Calculated results with some random noise added

The Sc–Ti complex (Sc_Al–Ti_Al) in wurtzite AlN (P63mc) was studied in approximate HSE06, where its pairing energy (neutral defects, positive means attraction) equals 0.28 eV.
The La–vacancy complex (La_Ca–V_F) in cubic CaF2 was studied in approximate HSE06 (remark: the host may rearrange around La_Ca(-2); some electrons of La_Ca(-2) may be the host's own; a lower state of La_Ca(-2) may be missing), where its pairing energy (n-type limit, EF = Ec, positive means attraction) equals 0.35 eV.
Within approximate HSE06, the Ti–Li complex (Ti_Hf–Li_i) in monoclinic HfO2 (P21/c) is found to have a pairing energy (neutral defects, positive means attraction) of 2.51 eV.
Li on Mg's site next to Na on Mg's site in MgO (Fm-3m) was studied in approximate HSE06, where its pairing energy ((Li_Mg–Na_Mg)′ from Li_Mg^× + Na_Mg′, positive means attraction) equals 0.55 eV.
Be on Ga's site next to Si on Ga's site in zinc-blende GaAs (F-43m) was studied in approximate HSE06, where its pairing energy (EF = Ev + Eg/2, positive means attraction) equals 0.29 eV.
The Cd–vacancy complex (Cd_Ga–V_P) in cubic GaP was studied in approximate HSE06 (remark: v_P can rearrange into a lower defect), where its pairing energy ((Cd_Ga–V_P)′′ from Cd_Ga′ + V_P′, positive means attraction) equals 0.31 eV.
Within approximate HSE06, the C–Ga complex (C_Al–Ga_Al) in alpha-Al2O3 is found to have a pairing energy ((C_Al–Ga_Al)^••• from C_Al^••• + Ga_Al^×, positive means attraction) of 0.36 eV.
The Ca–Ca complex (Ca_La–Ca_La) in rhombohedral perovskite LaAlO3 was studied in approximate HSE06, where its pairing energy ((Ca_La–Ca_La)^• from Ca_La^× + Ca_La^•, positive means attraction) equals -0.21 eV.
C on N's site next to a vacancy of N in beta-Si3N4 (P63/m) was studied in approximate HSE06, where its pairing energy (EF = Ev + Eg/2, positive means attraction) equals 1.35 eV.
The C–P complex (C_Si–P_Si) in diamond cubic Si was studied in approximate HSE06, where its pairing energy ((C_Si–P_Si)^• from C_Si^× + P_Si^•, positive means attraction) equals -0.94 eV.
The N–vacancy complex (N_B–V_B) in h-BN (P63/mmc) was studied in approximate HSE06 (remark: N_B–v_B(+2) may not be converged; N_B(+2) may not be converged; v_B can rearrange into a lower defect), where its pairing energy ((N_B–V_B)^•• from N_B^•• + V_B^×, positive means attraction) equals 3.83 eV.
The Al–vacancy complex (Al_Hf–V_O) in HfZrO4 (Pc) (compositionally ordered alloy) was studied in approximate HSE06, where its pairing energy (neutral defects, positive means attraction) equals 3 eV.
Within approximate HSE06, the Sn–Zr complex (Sn_Si–Zr_Si) in alpha-quartz SiO2 (P3221) is found to have a pairing energy ((Sn_Si–Zr_Si)^• from Sn_Si^× + Zr_Si^× + h⁺, positive means attraction) of 0.75 eV.
The O–S complex (O_C–S_C) in cubic diamond (C) was studied in approximate HSE06 (remark: O_C–S_C(0) has rearranged away from the named sites), where its pairing energy ((O_C–S_C)^× from O_C^× + S_C^×, positive means attraction) equals 6.21 eV.
The F–F complex (F_O–F_O) in bixbyite Sc2O3 was studied in approximate HSE06, where its pairing energy (neutral defects, positive means attraction) equals -0.04 eV.
The P–vacancy complex (P_In–V_In) in zinc-blende InP was studied in approximate HSE06 (remark: P_In–v_In can rearrange into a lower defect; v_In can rearrange into a lower defect), where its pairing energy (EF = Ev + Eg/2, positive means attraction) equals 1.92 eV.